Surrogate-model predictions

surrogate r2SCAN predicts that vacancy-mediated In diffusion in SiC (F-43m) (3C, on Si's site, paired with a vacancy of Si, charge -1) has a kinetic barrier to long-range diffusion of 4.79 eV.
ML-HSE06 gives the V_Ge-K_i pair in SiGe, ordered as zinc blende (the real alloy is random) (remark: shallow levels aren't counted) a thermodynamic -1/-2 level above the valence band of 0.81 eV.
surrogate HSE06 gives Mg occupying one Al site and substitutional Sb on the Al site side by side in α-Al2O3 a binding energy (positive if they attract) (Mg_Al(-1) + Sb_Al(+2) → Mg_Al–Sb_Al(+1)) of 1.03 eV.
estimated HSE06 gives a V_Al vacancy next to a Li_i interstitial in rhombohedral LaAlO3 a charge-conserving binding energy for v_Al(-1) + Li_i(+1) → v_Al–Li_i(0) of 1.84 eV.
ML-HSE06 predicts that the Ga_N-Ge_Al pair in wurtzite AlN (remark: shallow levels aren't counted) has a +5/+4 ionization level above the VBM of 0.35 eV.
ML-estimated r2SCAN gives substitutional Y on the Ti sublattice diffusing with a Ti vacancy, q = -5 in TiO2 (rutile) a migration energy of 1.98 eV.
ML-predicted HSE06 gives the first-neighbour pair formed by Mo on the Ga sublattice and Zn occupying one Ga site in β-Ga2O3 a binding energy (positive if they attract) (between neutral defects) of 2.68 eV.
estimated r2SCAN predicts that Ca_B + V_B complex, q = -4 in BN (zinc-blende) has a hopping barrier for long-range diffusion of 3.53 eV.